Machine-learning estimates, not calculations

diamond cubic Si in Fd-3m, interstitial Cu next to interstitial Cu
functional: ML-HSE06
binding energy of the pair in charge state +1: 0.27 eV